Rough figures, taken from calculations and perturbed at random.

With the approximate HSE functional, the transition level above valence band (0/-1) for the B_Al–Hf_Al complex in 2H-AlN works out to about 5.12 eV.
Question: For Mg on Al's site next to interstitial H in α-Al2O3 (R-3c), what is the metastable transition level below conduction band (+1/0) in approximate HSE? Answer: 7.36 eV.
The table lists the approximate r²SCAN migration barrier (in all three dimensions) for the Pd–vacancy pair moving on the Ir sublattice in Ir (Fm-3m, no. 225, fcc) as 2.44 eV.
For Al migration by the interstitial mechanism in ZrO2 (P21/c, monoclinic, charge +3), the upper bound on the migration barrier (in all three dimensions) at the approximate r²SCAN level of theory is 2.3 eV.
Approximate r²SCAN migration barrier (along [0 1 0]) for C migration by the vacancy mechanism in Al2O3 (C2/m, θ-phase, on O's site, paired with a vacancy of O, charge -2) (remark: At the highest saddle the closed shell isn't the lowest electronic state): about 3.7 eV.
Approximate r2SCAN+rVV10 with HSE06 band edges hole barrier for MgIn2S4(100) (Fd-3m) contacted by PtCoO2(0001) (R-3m) (remark: this method failed a lab check: a barrier's change between two metals on one substrate): 1.9 eV.
